Approximate values from a learned model for materials that may not exist.

When LiCs2AgTe2 (space group Ibam, No. 72) is calculated with ML-r2SCAN+rVV10 shifted to the HSE06 gap, the refractive index n (λ = 589 nm) is 2.5.

When ZnNi2TeO6 (space group R3, No. 146) is calculated with ML-r2SCAN+U shifted to the HSE06 gap, the refractive index n (λ = 589 nm) is 2.1.

We ran ML-r2SCAN+rVV10 shifted to the HSE06 gap on Cs3Bi5O9 (space group P31m, No. 157) and found that its refractive index n (λ = 589 nm) is 2.2.

We ran ML-r2SCAN+rVV10 shifted to the HSE06 gap on Rb3Ga3TeS8 (space group P-1, No. 2) and found that its refractive index n (λ = 589 nm) is 2.4.

We ran ML-r2SCAN+rVV10 shifted to the HSE06 gap on Hg2Al2S5 (space group P-3m1, No. 164) and found that its refractive index n (λ = 589 nm) is 2.8.

We ran ML-r2SCAN+rVV10 shifted to the HSE06 gap on Fr2Ag2PuTe4 (space group C2/m, No. 12) and found that its refractive index n (λ = 589 nm) is 2.4.

We ran ML-r2SCAN shifted to the HSE06 gap on La7YTeSe7F8 (space group P4/nmm, No. 129) and found that its refractive index n (λ = 589 nm) is 2.7.

When RbK4I5 (space group Immm) is calculated with ML-r2SCAN shifted to the HSE06 gap + SOC, the refractive index n (λ = 589 nm) is 1.8.

We ran ML-r2SCAN+rVV10 shifted to the HSE06 gap on Cs5Pu3Np2Tl5Cl25 (space group C2/c, No. 15) and found that its refractive index n (λ = 589 nm) is 1.8.

When Mg2TaMoO6 (space group P2_1/m, No. 11) is calculated with ML-r2SCAN+U shifted to the HSE06 gap, the refractive index n (λ = 589 nm) is 2.3.

When LiRhS2 (space group P-3m1, No. 164) is calculated with ML-r2SCAN shifted to the HSE06 gap, the refractive index n (λ = 589 nm) is 3.9.

When AgTc6Cl19 (space group Pmma) is calculated with ML-r2SCAN+rVV10 shifted to the HSE06 gap, the refractive index n (λ = 589 nm) is 2.6.

When NaZnCuSe2 (space group Cmme, No. 67) is calculated with ML-r2SCAN+rVV10 shifted to the HSE06 gap, the refractive index n (λ = 589 nm) is 2.6.

We ran ML-r2SCAN shifted to the HSE06 gap on MgFe2Sb2O7 (space group R32) and found that its refractive index n (λ = 589 nm) is 2.1.

We ran ML-r2SCAN shifted to the HSE06 gap on HfSnO4 (space group I4_1md, No. 109) and found that its refractive index n (λ = 589 nm) is 2.0.

We ran ML-r2SCAN+rVV10 shifted to the HSE06 gap on NaBaAs (space group P-62m, No. 189) and found that its refractive index n (λ = 589 nm) is 3.4.